- Ca3Ga3AgPd (space group Cmcm, orthorhombic): ML-r²SCAN optical absorption per unit volume of a small spherical particle in water between 400 and 700 nm 26.2 μm²/μm³
- La2Y2Si6IrRu (space group Pmm2, orthorhombic): ML-r²SCAN optical absorption per unit volume of a small spherical particle in water between 400 and 700 nm 15.2 μm²/μm³